Estimates for ideal, clean interfaces

compound & theory & remark & result \\
\hline
In (101) (I4/mmm) deposited on BaAgP (10-12) (P63/mmc) & estimated r2SCAN+rVV10 & this method failed a lab check: work of separation & interface separation energy 1.03 J/m^2 \\
Mo3Si (110) (Pm-3n) deposited on W2C (010) (Pbcn) & estimated r2SCAN+rVV10 & - & interface separation energy 5.74 J/m^2 \\
P63/mmc LiO(11-20) on Pnma MoO3(100) & estimated r2SCAN+rVV10 & - & interface separation energy 0.67 J/m^2 \\
HfIr3 (111) (Pm-3m) deposited on LaRh2 (111) (Fd-3m) & estimated r2SCAN+rVV10 & - & interface separation energy 3.95 J/m^2 \\
TaAs (001) (I41md) deposited on Ir3Si (110) (I4/mcm) & estimated r2SCAN+rVV10 & - & interface separation energy 6.21 J/m^2 \\
PdCoO2 (01-15) (R-3m) deposited on ZrGe2 (010) (Cmcm) & estimated r2SCAN+rVV10 & - & interface separation energy 3.5 J/m^2 \\
YMg (100) (Pm-3m) deposited on Nb5N6 (0001) (P63/mcm) & estimated r2SCAN+rVV10 & - & interface separation energy 2.85 J/m^2 \\
I41/amd Sn(101) on P63/mmc V2AlC(10-10) & estimated r2SCAN+rVV10 & - & interface separation energy 1.82 J/m^2 \\
TiAl3 (101) (I4/mmm) deposited on LuIr2 (111) (Fd-3m) & estimated r2SCAN+rVV10 & - & interface separation energy 4.5 J/m^2 \\
P4/mmm FeNi(100) on I41/amd YPO4(100) & estimated r2SCAN+rVV10 & this method failed a lab check: work of separation & interface separation energy 0.93 J/m^2 \\
I-42d CuGaS2(101) on F-43m AlAs(110) & estimated r2SCAN+rVV10 & - & interface separation energy 1 J/m^2 \\
ScNi2 (111) (Fd-3m) deposited on Na2HgO2 (110) (I4/mmm) & estimated r2SCAN+rVV10 & this method failed a lab check: work of separation & interface separation energy 3.03 J/m^2 \\
P6/mmm BaAg5(10-10) on Cmcm InI(010) & estimated r2SCAN+rVV10 & this method failed a lab check: work of separation & interface separation energy 0.84 J/m^2 \\
MgCu2 (100) (Fd-3m) deposited on SrSiO3 (100) (C2/c) & estimated r2SCAN+rVV10 & this method failed a lab check: work of separation & interface separation energy 0.84 J/m^2 \\
Fm-3m Cs2TeBr6(111) on Fm-3m RaF2(111) & estimated r2SCAN+rVV10 & - & interface separation energy 1.16 J/m^2 \\
LiGa (100) (Fd-3m) deposited on SrSn2As2 (0001) (R-3m) & estimated r2SCAN+rVV10 & - & interface separation energy 0.59 J/m^2 \\
Fm-3m Ni(100) on I4/mmm Pt2Si(112) & estimated r2SCAN+rVV10 & - & interface separation energy 3.89 J/m^2 \\
Sb (0001) in contact with Si-terminated La2SiO5 (010) & estimated r2SCAN+rVV10 & this method failed a lab check: a work of adhesion's change between two substrates & work of interfacial separation per unit area 0.32 J/m^2 \\
Li (110) in contact with ZrSiO4 (100) & estimated r2SCAN+rVV10 & this method failed a lab check: a work of adhesion's change between two substrates & work of interfacial separation per unit area 1.25 J/m^2 \\
Pd (111) in contact with Li2SiO3 (100) & estimated r2SCAN+rVV10 & this method failed a lab check: a work of adhesion's change between two substrates & work of interfacial separation per unit area 0.65 J/m^2 \\
NdCd (100) (Pm-3m) deposited on AgBr (100) (Fm-3m) & estimated r2SCAN+rVV10 & this method failed a lab check: work of separation & interface separation energy 2 J/m^2 \\
Mo3Ge (111) (Pm-3n) deposited on MgBr2 (0001) (P-3m1) & estimated r2SCAN+rVV10 & this method failed a lab check: work of separation & interface separation energy 0.55 J/m^2 \\
Ag (110) (Fm-3m) deposited on BaTe3 (100) (P-421m) & estimated r2SCAN+rVV10 & this method failed a lab check: work of separation & interface separation energy 1.35 J/m^2 \\
ThRh3 (111) (Pm-3m) deposited on SnSb2Te4 (0001) (R-3m) & estimated r2SCAN+rVV10 & this method failed a lab check: work of separation & interface separation energy 2 J/m^2 \\
Pm-3m LaCd(110) on Fm-3m K2Te(111) & estimated r2SCAN+rVV10 & this method failed a lab check: work of separation & interface separation energy 0.41 J/m^2 \\
Cs (110) (Im-3m) deposited on V6C5 (0001) (P3112) & estimated r2SCAN+rVV10 & - & interface separation energy 1.07 J/m^2 \\
P4/mmm MnGa(001) on Pmmn RuB2(100) & estimated r2SCAN+rVV10 & - & interface separation energy 3.95 J/m^2 \\
Pm-3m RbGeI3(110) on Fd-3m ZnGa2O4(110) & estimated r2SCAN+rVV10 & - & interface separation energy 0.56 J/m^2 \\
CsCl (110) (Pm-3m) deposited on Cu2GeSe3 (010) (Cc) & estimated r2SCAN+rVV10 & - & interface separation energy 0.26 J/m^2 \\
LaGa2 (0001) (P6/mmm) deposited on Ga (111) (Cmce) & estimated r2SCAN+rVV10 & - & interface separation energy 2.45 J/m^2 \\
Sr (001) in contact with α-silicon nitride-type Si3N4 (0001) & estimated r2SCAN+rVV10 & this method failed its lab check & work of interfacial separation per unit area 1.82 J/m^2 \\
LaZn (110) (Pm-3m) deposited on Ni (100) (Fm-3m) & estimated r2SCAN+rVV10 & - & interface separation energy 3.49 J/m^2 \\